Q: What does ML-r2SCAN with HSE06 band edges give for the interface between IrTe2 and GaN(000-1) (remark: this method failed a lab check)?
A: The p-SBH is 0.9 eV.

Task: estimate the ML-r2SCAN with HSE06 band edges result for the interface between ZrIr2 and InAlAs2(001) (remark: this method failed a lab check).
Answer: p-SBH 0.9 eV

Task: estimate the ML-r2SCAN with HSE06 band edges result for the interface between HfB2 and AlGaN2(10-10) (remark: this method failed a lab check).
Answer: p-SBH 2.5 eV

Q: What does ML-r2SCAN with HSE06 band edges give for ScNi2 on Si(001), with segregated H (remark: this method failed a lab check)?
A: The p-SBH is 0.8 eV.

Task: estimate the ML-r2SCAN with HSE06 band edges result for TiB on ZnO(000-1) (remark: this method failed a lab check).
Answer: p-SBH 2.6 eV

Task: estimate the ML-r2SCAN with HSE06 band edges result for the interface between RhBi and GaN(000-1) (remark: this method failed a lab check).
Answer: p-SBH 1.1 eV

Q: What does ML-r2SCAN with HSE06 band edges give for the interface between TiRh3 and Si(001), with segregated Pt (remark: this method failed a lab check)?
A: The p-SBH is 0.4 eV.

Q: What does ML-r2SCAN with HSE06 band edges give for the interface between NiSi2 and ZnO(0001) (remark: this method failed a lab check)?
A: The p-SBH is 3.1 eV.

Task: estimate the ML-r2SCAN with HSE06 band edges result for the interface between FePt and Si(111) (remark: this method failed a lab check).
Answer: p-SBH 0.5 eV

Task: estimate the ML-r2SCAN with HSE06 band edges result for the interface between V2B3 and Si(111) (remark: this method failed a lab check).
Answer: p-SBH 0.6 eV

Task: estimate the ML-r2SCAN with HSE06 band edges result for NiAs on GaN(10-10) (remark: this method failed a lab check).
Answer: p-SBH 2.1 eV

Q: What does ML-r2SCAN with HSE06 band edges give for YNi3 on AlN(10-10) (remark: this method failed a lab check)?
A: The p-SBH is 2.8 eV.